Machine-learning estimates, not calculations

Calculations on a Pb(001)/TiO2(110) (rutile type) stack with surrogate r2SCAN+rVV10 (remark: this method failed a lab check: a work of adhesion's change between two substrates) yield a work of separation of 0.71 J/m².
Calculations on hexagonal Nb4AlC3(0001) deposited on cubic InAs(111)A with surrogate r2SCAN+rVV10 (remark: this method failed a lab check: work of separation) yield a work of separation of 3.05 J/m².